Estimates, from a fitted model

For each compound: ML-estimated bulk modulus B [GPa]; ML-estimated thermal conductivity [W m⁻¹ K⁻¹]
Sm$_{2}$FePO$_{7}$ = 150 3.06
Ta6TiV2Pd3 = 210 10.3
P63cm BaCs2SiS4 = 22 0.72
I4/mmm Mg2PO4 = 110 5.6
FeAu$_{3}$Se$_{6}$ = 40 1.29
TmCdO$_{3}$ = 140 4.66
P6/mmm LaMn$_{3}$Cu$_{2}$ = 73 9.6
LiLa$_{4}$Zr$_{4}$Ag$_{3}$O$_{16}$ = 130 1.50